Machine-learning estimates, not calculations

Calculations on a HfSi(110)/NbSe$_2$(0001) junction with estimated r2SCAN+rVV10 yield a work of separation W$_{sep}$ of 1.3 J/m2.
With estimated r2SCAN+rVV10, we obtain for a Fe(110)/B$_6$P(0001) junction (remark: this method failed a lab check: work of separation) a work of separation W$_{sep}$ of 4 J/m2.
With estimated r2SCAN+rVV10, we obtain for P63/mmc WB2(0001) on R3c BiAlO3(11-20) (remark: this method failed a lab check: work of separation) a work of separation W$_{sep}$ of 3.7 J/m2.
Calculations on Fm-3m BaF2(111) on F-43m ZnTe(111)A with estimated r2SCAN+rVV10 yield a work of separation W$_{sep}$ of 0.5 J/m2.
Calculations on a ScB$_2$(11-20)/body-centered cubic W(111) junction with estimated r2SCAN+rVV10 yield a work of separation W$_{sep}$ of 4.3 J/m2.
Calculations on Pm-3m BaMoO3(111) on Fm-3m Co2MnSi(110) with estimated r2SCAN+rVV10 yield a work of separation W$_{sep}$ of 3 J/m2.
Calculations on a SrAg$_5$(0001)/CaCO$_3$(0001) junction with estimated r2SCAN+rVV10 (remark: this method failed a lab check: work of separation) yield a work of separation W$_{sep}$ of 0.7 J/m2.
Calculations on Pm-3m HfIr3(100) on R-3 Pd20Te7(01-12) with estimated r2SCAN+rVV10 yield a work of separation W$_{sep}$ of 4 J/m2.
With estimated r2SCAN+rVV10, we obtain for a KMnF$_3$(100)/cubic CdS(100) junction a work of separation W$_{sep}$ of 0.9 J/m2.
Calculations on a Ni$_3$Si(100)/Ti$_5$Si$_4$(101) junction with estimated r2SCAN+rVV10 yield a work of separation W$_{sep}$ of 4.9 J/m2.
Calculations on P6/mmm YGa2(11-20) on Pmmn RuB2(100) with estimated r2SCAN+rVV10 yield a work of separation W$_{sep}$ of 2.7 J/m2.
Calculations on a PdGe(101)/TaSi$_2$(0001) junction with estimated r2SCAN+rVV10 yield a work of separation W$_{sep}$ of 3.1 J/m2.
With estimated r2SCAN+rVV10, we obtain for Fm-3m Pt(110) on Pm-3m SrMg(111) a work of separation W$_{sep}$ of 4.2 J/m2.
With estimated r2SCAN+rVV10, we obtain for P63/mcm Hf5Si3(10-10) on Fd-3m La2Hf2O7(110) (remark: this method failed a lab check: work of separation) a work of separation W$_{sep}$ of 1.3 J/m2.
With estimated r2SCAN+rVV10, we obtain for a MnF$_2$(100)/RuAs$_2$(010) junction a work of separation W$_{sep}$ of 0.5 J/m2.
With estimated r2SCAN+rVV10, we obtain for a Mg$_2$V$_2$O$_7$(010)/MgBe$_2$N$_2$(0001) junction a work of separation W$_{sep}$ of 0.7 J/m2.
Calculations on a Hf(10-10)/MgCl$_2$(0001) junction with estimated r2SCAN+rVV10 (remark: this method failed a lab check: work of separation) yield a work of separation W$_{sep}$ of 0.5 J/m2.
Calculations on a Sc$_2$C(10-10)/rhombohedral CuAlO$_2$(11-20) junction with estimated r2SCAN+rVV10 (remark: this method failed a lab check: work of separation) yield a work of separation W$_{sep}$ of 1.7 J/m2.
Calculations on F-43m SiGe(110) on P4/nmm LaOF(100) with estimated r2SCAN+rVV10 yield a work of separation W$_{sep}$ of 1.8 J/m2.
With estimated r2SCAN+rVV10, we obtain for the Ta(110)/ZnO(11−20) (wurtzite structure) interface (remark: this method failed a lab check: a work of adhesion's change between two substrates) a work of separation W$_{sep}$ of 3 J/m2.
With estimated r2SCAN+rVV10, we obtain for a Hf(0001)/LaZn(110) junction a work of separation W$_{sep}$ of 2.7 J/m2.
Calculations on a K$_2$Te(110)/Ag$_2$SeO$_4$(011) junction with estimated r2SCAN+rVV10 yield a work of separation W$_{sep}$ of 1.1 J/m2.
Calculations on an IrGe$_4$(0001)/NbP(101) junction with estimated r2SCAN+rVV10 yield a work of separation W$_{sep}$ of 2.8 J/m2.
Calculations on a TiAl$_3$(001)/Zr(0001) junction with estimated r2SCAN+rVV10 yield a work of separation W$_{sep}$ of 4 J/m2.
With estimated r2SCAN+rVV10, we obtain for P63/mmc AuSn(0001) on R-3m Bi2Te3(0001) (remark: this method failed a lab check: work of separation) a work of separation W$_{sep}$ of 0.8 J/m2.
Calculations on a TmAu(110)/Sr$_3$As$_4$(010) junction with estimated r2SCAN+rVV10 (remark: this method failed a lab check: work of separation) yield a work of separation W$_{sep}$ of 1.4 J/m2.
With estimated r2SCAN+rVV10, we obtain for a Bi(01-12)/NaBr(100) junction (remark: this method failed a lab check: work of separation) a work of separation W$_{sep}$ of 0.2 J/m2.
With estimated r2SCAN+rVV10, we obtain for P6/mmm VB2(10-12) on I4/mmm Ca4Bi2O(001) (remark: this method failed a lab check: work of separation) a work of separation W$_{sep}$ of 1.5 J/m2.
Calculations on a V$_6$C$_5$(0001)/ThIr$_5$(10-10) junction with estimated r2SCAN+rVV10 yield a work of separation W$_{sep}$ of 4.8 J/m2.
Calculations on a BaNb$_4$O$_6$(001)/Cu$_2$ZnGeTe$_4$(001) junction with estimated r2SCAN+rVV10 (remark: this method failed a lab check: work of separation) yield a work of separation W$_{sep}$ of 1.3 J/m2.
With estimated r2SCAN+rVV10, we obtain for a cubic TaN(100)/Po(100) junction a work of separation W$_{sep}$ of 1.2 J/m2.
With estimated r2SCAN+rVV10, we obtain for a ScRh$_3$(100)/Hf$_5$Si$_3$(10-10) junction a work of separation W$_{sep}$ of 5.8 J/m2.